Task: estimate the ML-r2SCAN+rVV10 result for a-Zr₃₅.₁B₄.₈O₂₅.₂N₃₄.₈ (remark: a learned potential made the glass).
Answer: mass per unit volume 5.36 g/cm³

Q: What does ML-r2SCAN+rVV10 give for amorphous boron silicon germanium zinc oxide (B₀.₄₆Si₀.₂₇Ge₀.₂₃Zn₀.₀₄O₁.₇₃) (remark: a learned potential made the glass)?
A: The mass per unit volume is 2.53 g/cm³.

Q: What does ML-r2SCAN+rVV10 give for amorphous Sb51B11S38 (remark: a learned potential made the glass)?
A: The mass per unit volume is 4.47 g/cm³.

Q: What does ML-r2SCAN+rVV10 give for amorphous Sr94Na6 oxide (remark: a learned potential made the glass)?
A: The mass per unit volume is 4.29 g/cm³.

Q: What does ML-r2SCAN+rVV10 give for a-Se-Ge-P (23 at.% Ge and 8 at.% P, balance Se) (remark: a learned potential made the glass)?
A: The mass per unit volume is 4.02 g/cm³.

Task: estimate the ML-r2SCAN result for Co-Fe-Ca amorphous alloy (41 at.% Fe and 15 at.% Ca, balance Co) (remark: a learned potential made the glass).
Answer: mass per unit volume 6.37 g/cm³

Task: estimate the ML-r2SCAN+rVV10 result for amorphous Hf46Zr27Pb18Cu9 oxide (remark: a learned potential made the glass).
Answer: mass per unit volume 7.91 g/cm³

Q: What does ML-r2SCAN+rVV10 give for amorphous bismuth germanium aluminum oxide (Bi₀.₅₉Ge₀.₃Al₀.₁₁O₁.₆₅) (remark: a learned potential made the glass)?
A: The mass per unit volume is 7.04 g/cm³.

Task: estimate the ML-r2SCAN result for amorphous B55Co36Al9 (remark: a learned potential made the glass).
Answer: mass per unit volume 6.21 g/cm³

Q: What does ML-r2SCAN+rVV10 give for a-Hf₃₃.₃P₅.₄O₂₃.₉N₃₇.₄ (remark: a learned potential made the glass)?
A: The mass per unit volume is 9.25 g/cm³.

Task: estimate the ML-r2SCAN+rVV10 result for amorphous Si70Ge18Ti12 oxide (remark: a learned potential made the glass).
Answer: mass per unit volume 2.57 g/cm³

Task: estimate the ML-r2SCAN result for Co-Fe-B amorphous alloy (23 at.% Fe and 16 at.% B, balance Co) (remark: a learned potential made the glass).
Answer: mass per unit volume 8.18 g/cm³

Q: What does ML-r2SCAN+rVV10 give for amorphous titanium boron zirconium oxide (Ti₀.₄₅B₀.₄₁Zr₀.₁₄O₁.₇₉₅) (remark: a learned potential made the glass)?
A: The mass per unit volume is 3.46 g/cm³.

Task: estimate the ML-r2SCAN+rVV10 result for a-In₂₇.₁Ti₁₅.₃O₃₀.₅N₂₇.₁ (remark: a learned potential made the glass).
Answer: mass per unit volume 5.90 g/cm³

Q: What does ML-r2SCAN+rVV10 give for amorphous H42Ca29B29 oxide (remark: a learned potential made the glass)?
A: The mass per unit volume is 2.82 g/cm³.

Task: estimate the ML-r2SCAN+rVV10 result for a-Si₂₂.₃Ge₁₄.₃O₄₃.₇N₁₉.₇ (remark: a learned potential made the glass).
Answer: mass per unit volume 3.21 g/cm³

Q: What does ML-r2SCAN+rVV10 give for amorphous tin zinc silicon oxide (Sn₀.₄₁Zn₀.₃₃Si₀.₂₆O₁.₆₇) (remark: a learned potential made the glass)?
A: The mass per unit volume is 5.15 g/cm³.

Task: estimate the ML-r2SCAN+rVV10 result for amorphous Al60Pb40 oxide (remark: a learned potential made the glass).
Answer: mass per unit volume 5.69 g/cm³

Q: What does ML-r2SCAN+rVV10 give for amorphous gallium zirconium indium oxide (Ga₀.₄₈Zr₀.₂₆In₀.₂₆O₁.₆₃) (remark: a learned potential made the glass)?
A: The mass per unit volume is 5.70 g/cm³.

Task: estimate the ML-r2SCAN+rVV10 result for amorphous Ta oxynitride with 82% N (remark: a learned potential made the glass).
Answer: mass per unit volume 9.67 g/cm³

Task: estimate the ML-r2SCAN+rVV10 result for amorphous Si51Hf29B20 oxynitride with 48% N (remark: a learned potential made the glass).
Answer: mass per unit volume 4.85 g/cm³

Task: estimate the ML-r2SCAN+rVV10 result for Ta-Sb amorphous alloy (29 at.% Sb, balance Ta) (remark: a learned potential made the glass).
Answer: mass per unit volume 13.55 g/cm³

Task: estimate the ML-r2SCAN+rVV10 result for amorphous aluminum phosphorus zirconium strontium oxide (Al₀.₆₅P₀.₁₅Zr₀.₁₁Sr₀.₀₉O₁.₆₆) (remark: a learned potential made the glass).
Answer: mass per unit volume 3.40 g/cm³

Task: estimate the ML-r2SCAN+rVV10 result for a-Sb-S-Te (25 at.% S and 22 at.% Te, balance Sb) (remark: a learned potential made the glass).
Answer: mass per unit volume 5.32 g/cm³